# Properties predicted by machine learning for possibly hypothetical materials

With ML-HSE06, on the structure from r2SCAN+U+rVV10, we obtain for monoclinic HgMn5Cl12 in No. 12 an ε_∞ (HSE06) of 3.26.

Calculations on the (11-2) face of monoclinic Sc3ZrYCN4 in No. 12 with ML-r2SCAN yield a work function φ of 3.16 eV.

Calculations on amorphous Zn2La2O5 on GaN with ML-r2SCAN with hybrid band edges (remark: a learned potential made the glass; this method failed a lab check) yield a conduction-band offset ΔE_c (Zn2La2O5 minus GaN) of 0.76 eV.

Calculations on glassy 63.6SiO2·29.9Nb2O5·6.5HfO2 with ML-r2SCAN+rVV10 (remark: a learned potential made the glass) yield a Young's modulus (Y) of 61 GPa.

Calculations on cubic Am2Ru2O7 in No. 227 with ML-PBEsol+U (remark: without LO-TO splitting) yield a maximum zone-center phonon frequency (no LO-TO splitting) of 647 cm-1.

Calculations on monoclinic NaTaAs2O5F6 in No. 15 with ML-r2SCANh yield a static k value of 6.35.

Calculations on crystalline W3CuC4 deposited on ZrO2, with 2 O/nm² at the interface with ML-r2SCAN (remark: a learned potential made the glass; this method failed a lab check) yield an eWF of 4.73 eV.

With ML-r2SCAN+U, we obtain for the (010) face of triclinic ScVO3 in No. 2 (from the bulk band edges) a VBM depth below vacuum of 4.46 eV.

Calculations on the rhombohedral Bi2Se3(0001)/rhombohedral InGaZnO4(11-20) interface with ML-r2SCAN+rVV10 with HSE06 band edges yield a valence band lineup (Bi2Se3 measured from InGaZnO4) of 0.68 eV.

Calculations on the (10-11) face of rhombohedral Cs5CuBi2 in No. 166 with ML-r2SCAN+rVV10 yield a specific surface energy of 0.25 J m⁻².

Calculations on monoclinic LiHoMgWN4 in No. 7 with ML-r2SCAN yield a static k value of 11.3.

Calculations on a neutral ruthenium vacancy defect (Va_Ru) in monoclinic VRuP in No. 12 (Ru-rich) with ML-r2SCAN yield a defect formation energy of 1.46 eV.